Surrogate-model predictions

According to surrogate r²SCAN+rVV10, the cubic ScSb(100)/cubic SrTl(110) interface has a work of separation of 1.12 J/m2. According to surrogate r²SCAN+rVV10, the tetragonal TaTe₄(110)/rhombohedral AlF₃(101̄4) interface (remark: this method failed a lab check: work of separation) has a work of separation of 0.44 J/m2. At the surrogate r²SCAN+rVV10 level, P63/mmc Dy(0001) on Cmce KO(110) (remark: this method failed a lab check: work of separation) shows a work of separation of 2.31 J/m2. According to surrogate r²SCAN+rVV10, I4/mcm CoSn2(101) on I41/amd YSi2(001) has a work of separation of 1.68 J/m2. According to surrogate r²SCAN+rVV10, Fm-3m Pd(100) on I4/mmm SrGa4(112) has a work of separation of 3.55 J/m2. At the surrogate r²SCAN+rVV10 level, the rhombohedral Bi(0001)/cubic AlP(100) interface (remark: this method failed a lab check: work of separation) shows a work of separation of 0.51 J/m2. At the surrogate r²SCAN+rVV10 level, the hexagonal TaS₂(0001)/zinc-blende AlSb(111)B interface (remark: this method failed a lab check: work of separation) shows a work of separation of 0.67 J/m2. According to surrogate r²SCAN+rVV10, the β-Mo₂N(101)/tetragonal ZrAl₃(001) interface has a work of separation of 4.14 J/m2. At the surrogate r²SCAN+rVV10 level, the cubic FeCo(110)/PbFCl-type LaSF(001) interface (remark: this method failed a lab check: work of separation) shows a work of separation of 1.96 J/m2. According to surrogate r²SCAN+rVV10, the monoclinic Cu₂SiSe₃(010)/cubic SrTiO₃(110) interface has a work of separation of 1.33 J/m2. According to surrogate r²SCAN+rVV10, the cubic ScPd₃(100)/hexagonal Ta₄AlC₃(0001) interface has a work of separation of 4.66 J/m2. According to surrogate r²SCAN+rVV10, the tetragonal Sn(100)/cubic TiIr₃(100) interface has a work of separation of 3.69 J/m2. At the surrogate r²SCAN+rVV10 level, the hexagonal TiB₂(101̄2)/orthorhombic PtSi(100) interface shows a work of separation of 3.55 J/m2. At the surrogate r²SCAN+rVV10 level, Ga(010) on Si-ended CoSi(111) (FeSi structure) (remark: this method has passed no lab check, and failed one on pairs that react) shows a work of separation of 2.93 J/m2. According to surrogate r²SCAN+rVV10, the cubic Pd₁₃Te₃(100)/cubic ScAs(100) interface has a work of separation of 2.21 J/m2. According to surrogate r²SCAN+rVV10, the tetragonal BaWO₄(112)/orthorhombic Sb₂S₃(101) interface has a work of separation of 0.43 J/m2. At the surrogate r²SCAN+rVV10 level, the orthorhombic Na₃AgO₂(110)/tetragonal LaOF(001) interface shows a work of separation of 1.17 J/m2. At the surrogate r²SCAN+rVV10 level, the cubic SrMg(111)/hexagonal ZrNi₃(0001) interface shows a work of separation of 2.42 J/m2. According to surrogate r²SCAN+rVV10, a film of RuAl(110) on BaF₂(111) (remark: this method failed a lab check: a work of adhesion's change between two substrates) has a work of separation of 0.57 J/m2. According to surrogate r²SCAN+rVV10, the Td-TaIrTe₄(001)/hexagonal LiO(101̄0) interface (remark: this method failed a lab check: work of separation) has a work of separation of 0.25 J/m2. At the surrogate r²SCAN+rVV10 level, the B2 TiTc(110)/tetragonal Ta₅Si₃(110) interface shows a work of separation of 4.99 J/m2. At the surrogate r²SCAN+rVV10 level, the monoclinic Pt₃Si(110)/cubic LaPt₂(111) interface shows a work of separation of 3.61 J/m2. At the surrogate r²SCAN+rVV10 level, I-42d CuAlS2(110) on Cmcm BaZnOS(110) shows a work of separation of 1.13 J/m2. At the surrogate r²SCAN+rVV10 level, the cubic ScPt₃(111)/orthorhombic InSbS₃(001) interface (remark: this method failed a lab check: work of separation) shows a work of separation of 1.62 J/m2. At the surrogate r²SCAN+rVV10 level, a film of Ga(010) on Ti₂N(110) (remark: this method has passed no lab check, and failed one on pairs that react) shows a work of separation of 3.27 J/m2. According to surrogate r²SCAN+rVV10, the fcc Pt(111)/cubic In₂O₃(100) interface (remark: this method failed a lab check: work of separation) has a work of separation of 1.66 J/m2. According to surrogate r²SCAN+rVV10, the cubic V₃Si(100)/hexagonal CdSe(112̄0) interface (remark: this method failed a lab check: work of separation) has a work of separation of 1.93 J/m2. According to surrogate r²SCAN+rVV10, Cmcm CrB(111) on Fm-3m Al(111) has a work of separation of 3.15 J/m2. At the surrogate r²SCAN+rVV10 level, Fm-3m InTe(100) on Pmmn TaNi3(010) shows a work of separation of 2.75 J/m2. At the surrogate r²SCAN+rVV10 level, the monoclinic TaAs₂(201̄)/cubic BeS(100) interface (remark: this method failed a lab check: work of separation) shows a work of separation of 0.78 J/m2. According to surrogate r²SCAN+rVV10, Pm-3m TiIr3(100) on Fm-3m NiSi2(111) has a work of separation of 4.64 J/m2. At the surrogate r²SCAN+rVV10 level, the 1T-PdTe₂(0001)/D03 Fe₃Al(111) interface shows a work of separation of 2.79 J/m2.